Surrogate-model predictions

surrogate r2SCAN+rVV10 predicts that Fm-3m NdSe(100) on P63/mmc Hf2S(0001) has an ideal work of separation of 2.08 J/m^2.
surrogate r2SCAN+rVV10 predicts that hexagonal V2AlC(10-10) grown on tetragonal WSi2(001) has an ideal work of separation of 2.53 J/m^2.